Machine-learning estimates, not calculations

Calculations on a cubic TiRu(111)/TiAl3-type NbGa3(112) stack with ML-predicted r2SCAN+rVV10 yield a work of separation of 3.94 J/m². Calculations on Fd-3m LaRh2(110) on Fd-3m LuIr2(110) with ML-predicted r2SCAN+rVV10 yield a work of separation of 4.68 J/m². With ML-predicted r2SCAN+rVV10, we obtain for a cubic ZnTe(110)/cubic Rb2TeCl6(110) stack a work of separation of 0.32 J/m². Calculations on Pbcn W2C(010) on Pnma Ca2Sn(100) with ML-predicted r2SCAN+rVV10 (remark: this method failed a lab check: work of separation) yield a work of separation of 2.17 J/m². With ML-predicted r2SCAN+rVV10, we obtain for a hexagonal BeO(0001)B/monoclinic Te2O5(001) stack a work of separation of 1.34 J/m². With ML-predicted r2SCAN+rVV10, we obtain for P4/mmm SrNb4O6(001) on Fm-3m Pd(111) a work of separation of 2.07 J/m². Calculations on a hexagonal La10Si8O3(10-10)/rosiaite-type PbSb2O6(11-20) stack with ML-predicted r2SCAN+rVV10 (remark: this method failed a lab check: work of separation) yield a work of separation of 2.7 J/m². With ML-predicted r2SCAN+rVV10, we obtain for Im-3m Cr(100) on P21/c SrBiO3(010) (remark: this method failed a lab check: work of separation) a work of separation of 4.06 J/m². With ML-predicted r2SCAN+rVV10, we obtain for Pm-3m BaNbO3(100) on F-43m ZnS(110) (remark: this method failed a lab check: work of separation) a work of separation of 0.84 J/m². With ML-predicted r2SCAN+rVV10, we obtain for I41/amd Sn(100) on I-4 Zr3Te(110) a work of separation of 3.02 J/m². Calculations on olivine-type BeAl2O4(101) with a RuAl(110) overlayer with ML-predicted r2SCAN+rVV10 (remark: this method failed a lab check: a work of adhesion's change between two substrates) yield a work of separation of 1.55 J/m². With ML-predicted r2SCAN+rVV10, we obtain for a cubic LaRu2(100)/tetragonal HfH2(101) stack a work of separation of 2.71 J/m². With ML-predicted r2SCAN+rVV10, we obtain for a hexagonal TiB2(10-12)/cubic CsAu(110) stack (remark: this method failed a lab check: work of separation) a work of separation of 1.33 J/m². With ML-predicted r2SCAN+rVV10, we obtain for an orthorhombic TiGe2(010)/Cu3Au-type HfIr3(111) stack a work of separation of 3.89 J/m². Calculations on I4/mmm In(101) on R-3c GaF3(10-14) with ML-predicted r2SCAN+rVV10 (remark: this method failed a lab check: work of separation) yield a work of separation of 0.54 J/m². Calculations on a hexagonal ScB2(0001)/tetragonal CaHCl(001) stack with ML-predicted r2SCAN+rVV10 (remark: this method failed a lab check: work of separation) yield a work of separation of 0.59 J/m².